Machine-learning estimates, not calculations

formula & system & method & remark & result \\
\hline
4H-SiC & Hf in place of one Si atom paired with a N_i interstitial & surrogate HSE06 & shallow levels aren't counted & thermodynamic charge transition level (+2/+1) from the valence band 0.22 eV \\
monoclinic HfO2 & first-neighbour pair formed by Ta occupying one Hf site and substitutional Re on the Hf site & surrogate HSE06 & shallow levels aren't counted & transition level above valence band (+2/+1) 3.5 eV \\
monoclinic Ga2O3 & Lu_Ga-C_i pair & estimated HSE06 & - & binding energy for all-neutral constituents 0.29 eV \\
ZB GaAs & complex of germanium replacing gallium and vanadium in an interstitial position & ML-HSE & - & binding energy (energy cost of separating the pair) for Ge(Ga)• + vanadium(i)•• -> (Ge(Ga)-vanadium(i))••• -0.65 eV \\
α-Al2O3 & Li on Al's site next to Se on O's site & ML-estimated HSE06 & - & binding energy when E_F lies at the conduction band's bottom 0.39 eV \\
monoclinic ZrO2 & Cl_O substitution beside Cd in place of one Zr atom & surrogate HSE06 & - & binding energy (positive if they attract) (Fermi level at the conduction band's bottom) 1 eV \\
Si & interstitial F atom neighboring vanadium on a lattice site & ML-estimated HSE & shallow levels aren't counted & acceptor level (-/0) below E_c 0.05 eV \\